Provenance: each value below was estimated by a machine-learned model emulating the named method, and none was calculated or measured. Some random noise has been added.

The value we adopt for the estimated r2SCAN interface segregation energy (referenced to the dopant inside the semiconductor, negative if the best interface site attracts it) of the Ta3Sn/Si(110) heterointerface hosting an interstitial Cu atom (remark: an idealized interface) is -2.43 eV.
The table lists the estimated r2SCAN dopant segregation energy for Mg at a site normally held by Si in the interfacial region of HfW2/Si(110) (remark: an idealized interface) as -3.0 eV.
Checked the estimated r2SCAN best-site segregation energy (interface minus semiconductor interior) for substitutional Ga sitting between the NiB film and the Si(110) surface (remark: an idealized interface) and got -1.04 eV.
The table lists the estimated r2SCAN bulk-to-interface segregation energy for an interface between V3Ir and Ge(001) containing an extra Mn atom between lattice sites (remark: an idealized interface) as -3.55 eV.
